## YSc5ZrC4Sb2HF (R3m)
ML-r2SCAN results
formation energy: -1.19 eV per atom

## cubic MgAgP (P-43m)
ML-r2SCAN results
formation energy: -0.33 eV per atom

## monoclinic CsTiP2S8 (Cc)
ML-r2SCAN+rVV10 results
formation energy: -0.80 eV per atom

## tetragonal Fr8ZnBe15Ga8Te32 (P-4)
ML-HSEsol results
formation energy: -0.63 eV per atom